tetragonal ordered Sn0.5Ge0.5O2 (I4_1md), Ni atom occupying a Sn lattice site, in the growth limit that most favours this defect
functional: ML-r2SCAN with HSE06 band edges
remark: further charges may be stable
defect formation energy E^f for a mid-gap Fermi level: 1.58 eV

Ag3Bi8P3WO25 (P4/mmm)
functional: ML-r2SCANh
static dielectric constant ε0: 38.6

monoclinic SrGe3Se4 (Pm)
functional: ML-HSEsol
estimated Eg: 1.05 eV

Pd3B contact to GaN(000-1)
functional: ML-r2SCAN meta-GGA
interfacial energy σ: 1.33 J/m^2